# A fitted model's guesses for real and hypothetical materials (not first-principles results)

ML-HSE06 + SOC gives the InAs0.9375Sb0.0625/In0.25Al0.625Ga0.125As0.3125Sb0.6875 heterojunction grown on GaSb(001) (remark: this method failed a lab check) an electron barrier from the first layer into the second of 1.17 eV.
ML-r²SCAN gives amorphous SiO2/HfO2 with an oxide layer of 75% Y and 25% Sc (remark: a learned potential made the glass; this method failed a lab check; the HfO2 is largely crystalline) a threshold shift of -0.332 V.
ML-r²SCAN predicts that paired Sc-on-Sn and Sn-on-Sc antisites in ScCu4Sn [F-43m, no. 216] (charge: 0) has an energy to exchange two nearby atoms of 0.27 eV.
ML-r²SCAN with hybrid band edges predicts that AlLaO3 on 1L-WSe2 (remark: a learned potential made the glass; this method failed a lab check) has an electron barrier of 2.60 eV.
ML-r²SCAN+rVV10 gives Be4P2Te [P42/nmc] a shear modulus of 61 GPa.
ML-r²SCAN gives TiFeIrAl [F-43m, no. 216] a mean electron effective mass of 0.84 electron masses.
ML-r²SCAN+rVV10 gives the Mg3Nb6O11 (11-20) (P-3m1)/SrS (100) (Fm-3m) interface (remark: this method failed a lab check) a work of separation of 1.07 J/m².
ML-r²SCAN+rVV10 with HSE06 band edges predicts that a Bi2SiO5 (100) (Cmc2_1)/DyNiSb (100) (F-43m) heterostructure (remark: 4f levels left out) has a valence offset (film less substrate) of -3.05 eV.
ML-HSE06 predicts that Fr2Hf3Si3O13 [I41/amd] (remark: without LO-TO splitting) has a highest zone-center phonon frequency of 1069 cm⁻¹.
ML-r²SCAN+rVV10 gives Hg2VO3(AsO4) [Cm] a shear modulus of 20.6 GPa.
ML-r²SCAN gives amorphous 52.4SiO2·22.1Ga2O3·15.9Ta2O5·9.7ZrO2 (remark: a learned potential made the glass) a static dielectric constant of 8.5.
ML-RPBE predicts that the (001) surface of La5GeBi2 [Pnma] has an adsorption energy of OH by RPBE of -2.38 eV.
an ML model of a dielectric-dependent hybrid + SOC gives the BaZrO3/Ba0.5Pb0.5Zr0.5Sn0.5O3 heterojunction grown on CaZrO3(001) (remark: this method failed a lab check) a hole barrier from the first layer into the second of -0.61 eV.
ML-HSE06 gives LaBiSbI3 [P3, no. 143] an estimated band gap of 0.91 eV.
ML-r²SCAN predicts that a dilute Sn solute in Sc [Im-3m] has a heat of solution from its element of -1.81 eV.
ML-r²SCAN+rVV10 with HSE06 band edges gives a MgV2O6 (001) (C2/m)/Ba2ZnN2 (101) (I4/mmm) heterostructure a valence offset (film less substrate) of -3.07 eV.
an ML model of a dielectric-dependent hybrid + SOC predicts that the La0.5Y0.5GaO3/PbHfO3 heterojunction grown on NaNbO3(001) (remark: this method failed a lab check) has a hole barrier from the first layer into the second of -1.01 eV.
ML-r²SCAN predicts that BiGeAsO6 [P-31c, no. 163] has an estimated band gap of 3.09 eV.
ML-r²SCAN gives Sc6Mo5N4 [P3m1, no. 156] a shear modulus of 93 GPa.
ML-r²SCAN gives LiAgSc2O4 [P2/m] an electronic permittivity of 4.68.
ML-HSE06 + SOC gives the Al0.75Ga0.25As/Al0.9375Ga0.0625As heterojunction grown on GaAs(001) (remark: this method failed a lab check) a hole barrier from the first layer into the second of 0.11 eV.
ML-RPBE predicts that the (001) surface of Mg5Al2In5Ga2Rh2 [P2/m, no. 10] has a surface energy of 0.51 J/m².
ML-r²SCAN with HSE06 band edges predicts that the ScZn–InGaP2 (001) interface (remark: this method failed a lab check) has an electron barrier of 0.57 eV.
ML-HSE06 predicts that AgMgGaTe3 [I-42d, no. 122] has an estimated band gap of 1.68 eV.
ML-r²SCAN gives Y2(TeO4)3 [R-3c] an electronic permittivity by r2SCAN of 3.08.
ML-r²SCANh gives LiTa3O8 [P21/c] an electronic permittivity of 4.39.
ML-r²SCAN with HSE06 band edges gives the FeGe–H-terminated diamond (100) interface (remark: this method failed a lab check) an electron barrier of 4.91 eV.
ML-r²SCAN gives Sr3In2Al2 [C2/m, no. 12] a shear modulus of 20.2 GPa.
ML-r²SCAN predicts that MgCa4O5 [I-4] has a mean lattice thermal conductivity with one isotope of each element at 300 K by the Boltzmann equation in r2SCAN of 13.4 W/(m K).
ML-r²SCAN+rVV10 gives a-Sn4Si25Sb15Te56 (remark: a learned potential made the glass) a density of 4.87 g/cm³.
ML-r²SCAN+rVV10 predicts that In(101) on BaF2(110) (fluorite structure) (remark: this method failed a lab check) has a work of separation of 0.35 J/m².
ML-r²SCAN+rVV10 with HSE06 band edges gives the Cd (10-10)–1L-PdSe2 interface (remark: this method failed a lab check) an electron barrier of 0.66 eV.